Rough figures, taken from calculations and perturbed at random

At the approximate HSE06 level, Ga in place of one Hf atom paired with substitutional Y on the Hf sublattice in Hf0.5Zr0.5O2 in hafnia's polar orthorhombic form, with Hf and Zr in alternate (001) planes shows a binding energy (positive if they attract) (Ga_Hf(0) + Y_Hf(-1) → Ga_Hf–Y_Hf(-1)) of 0.06 eV.

At the approximate HSE06 level, a nearest-neighbor pair of gallium in place of one silicon atom and an Au_Si substitution in silicon shows a neutral complex dissociation energy of 1.1 eV.

According to approximate HSE06, the Cl-on-C substitution directly beside a vacancy on the C sublattice in 4H-SiC [P63mc] (remark: Cl_C–v_C(+5) may not be converged) has a binding energy (positive if they attract) (Cl_C(+3) + v_C(+2) → Cl_C–v_C(+5)) of -2.06 eV.

According to approximate HSE06, the Hf-on-Si substitution directly beside the P-on-Si substitution in beta-Si3N4 [P63/m] has a binding energy for all-neutral constituents of 1.28 eV.

At the approximate HSE06 level, the Ge-on-Ga substitution and O on the N sublattice on neighbouring sites in wurtzite GaN shows a neutral-state association energy of -0.11 eV.

According to approximate HSE06, the nearest-neighbour pair of a single In vacancy and the Sn_Ga substitutional defect in InGaZnO4 [P2/m] (an ordered alloy) (remark: Sn_Ga–v_In(-1) can rearrange into a lower defect; Sn_Ga–v_In can rearrange into a lower defect) has a complex binding energy, Sn_Ga(+1) + v_In(-2) → Sn_Ga–v_In(-1) of 0.89 eV.

At the approximate HSE06 level, Ti occupying one Ga site next to the Zn-on-Ga substitution in monoclinic Ga2O3 shows a binding energy (positive if they attract) (Ti_Ga(+1) + Zn_Ga(-1) → Ti_Ga–Zn_Ga(0)) of 0.72 eV.

At the approximate HSE06 level, F substituting for O next to a vacancy left by a missing O atom in α-quartz SiO2 [P3221] (remark: the host may rearrange around F_O(0)) shows a neutral binding energy of 0.63 eV.